Machine-learning estimates for real and hypothetical materials (not calculations)

At the ML-r²SCAN level, the (01-12) surface of trigonal K3Li2PtF9 in P-3m1, trigonal (from the bulk band edges) shows an IP of 6.88 eV. According to ML-r2SCAN with HSE06's shift, amorphous 81.7TeO2-16Nb2O5-2.4Al2O3 (mol%) (remark: a learned potential made the glass; this method failed a lab check) has an estimated band gap energy by the Tauc method of 3.61 eV. At the ML-r²SCAN level, orthorhombic Si4ON4 in Pmc21, orthorhombic (at 300 K) shows a κ_lat without phonon-isotope scattering of 115 W/m-K. According to an ML model of the study of adsorption in HSE06 (starting from r2SCAN+rVV10's structures), the (310) surface of cubic Mn18Cu15Pd2 in I-43m, cubic has a ΔE_O* (HSE06) of -1.18 eV. At the ML-r2SCAN+rVV10 level, Na3AgO2(110) with a Nb5B6(010) overlayer (remark: this method failed a lab check) shows an ideal work of separation of 2.41 J/m2. According to ML-r2SCAN+rVV10, monoclinic Cd11Zn4ZrO16 in Cm, monoclinic has a shear elastic modulus of 21.0 GPa. According to ML-r2SCAN+rVV10, Ba3Ge2Bi3 in C2/m has an enthalpy of formation of -0.75 eV atom⁻¹. At the ML-r²SCAN level, orthorhombic Sc3Mg6CrAu8Sn9 in Imm2, orthorhombic shows a shear elastic modulus of 36.5 GPa. At the ML-HSE06+SOC level, In0.6875Al0.3125As0.375P0.625/In0.4375Al0.5625As on GaAs(001) (remark: this method failed a lab check) shows a CBO (In0.4375Al0.5625As relative to In0.6875Al0.3125As0.375P0.625) of 0.08 eV. According to ML-r²SCAN, monoclinic ZnInGeN3 in C2, monoclinic has an effective mass of holes of 1.08 m_0. At the ML-r²SCAN level, MnTl8V10CdTe30F2 in P21 shows an estimated band-gap energy of 0.00 eV. At the ML-r²SCAN level, Nb15WC16 in Im-3m shows an enthalpy of formation of -0.56 eV atom⁻¹. At the ML-r2SCAN with HSE06 band edges level, K on Ba's site in BaAl4O7 in Pnma (in the growth that favours it most) (remark: further charges may be stable) shows a defect formation energy at mid-gap of 0.11 eV. According to ML-HSE06, rhombohedral Ca2SnPF3 in R-3m, rhombohedral has an estimated band-gap energy of 1.40 eV. According to ML-HSE06, rhombohedral Rb10NaLi3F24 in R3m, rhombohedral has an estimated band-gap energy of 2.23 eV. At the ML-r²SCAN level, a-Ti-Hf-Si (18 at.% Hf and 11 at.% Si, balance Ti) (remark: a learned potential made the glass; the modulus is about 15% above a fully relaxed glass's) shows a Young's modulus of 104 GPa. At the ML-r2SCAN+U level, trigonal Ir2WO6 in P-31m, trigonal shows a bulk modulus B of 283 GPa. According to ML-r2SCAN+U, RbU(BO3)2 in R-3 has an enthalpy of formation of -2.94 eV atom⁻¹. According to ML-r2SCAN+rVV10 with HSE06 band edges, Al at the Sn position (AlSn) in rhombohedral Sn2TeSe in R3m, rhombohedral (remark: further charges may be stable) has a charge-state transition level (-/0) referenced to the VBM of 0.05 eV. According to ML-r2SCAN+rVV10, melt-quenched amorphous potassium silicon strontium oxide (K0.44Si0.33Sr0.23O1.11) (remark: a learned potential made the glass) has an E_form of -2.80 eV atom⁻¹. At the ML-r2SCAN+rVV10 level, melt-quenched amorphous indium phosphorus germanium tin oxide (In0.46P0.34Ge0.11Sn0.09O1.94) (remark: a learned potential made the glass) shows an E_form of -2.07 eV atom⁻¹. At the ML-r²SCAN level, orthorhombic Y3BeGa in Imma, orthorhombic shows an estimated band-gap energy of 0.00 eV. According to ML-r²SCAN, Ca3Al3SbGe2O14 in P321 has an εs of 15.3. According to ML-HSE06, the (100) surface of ZnNiTiO4 in Imma (from the bulk band edges) has an IP of 6.73 eV. At the ML-r2SCAN+rVV10 with HSE06 band edges level, the YGe(001)/tetragonal BaTiO3(100) contact (remark: this method failed a lab check) shows an n-type Schottky barrier height of 0.07 eV. According to ML-r2SCAN+rVV10, Ti(0001) on AlPO4(10−12) (berlinite structure) (remark: this method failed a lab check) has an ideal work of separation of 2.08 J/m2. At the ML-r2SCAN+D4 level, monoclinic BiCu2AsS4 in Pm, monoclinic shows a bulk modulus B of 56 GPa. At the ML-r2SCAN with HSE06's shift level, melt-quenched amorphous Se-Te-In-Ge (36 at.% Te, 16 at.% In and 12 at.% Ge, balance Se) (remark: a learned potential made the glass; this method failed a lab check) shows an estimated band gap energy by the Tauc method of 0.93 eV. According to ML-r²SCAN, the Zn_Ga + Ga_Zn antisite pair in orthorhombic Ca2ZnGa in Amm2, orthorhombic (charge: 0) has an antisite pair formation energy (nearby sites) of 0.05 eV. According to ML-r²SCAN, orthorhombic GeY2Au in Pnma, orthorhombic has a plasma energy ħω_p of 1.97 eV. At the ML-r2SCAN+rVV10 level, the (102) surface of monoclinic B2Se3 in P21/c, monoclinic (from the bulk band edges) shows an IP of 5.96 eV. At the ML-r2SCAN+U level, monoclinic Li2CuGeO4 in C2/m, monoclinic shows a shear elastic modulus of 73 GPa.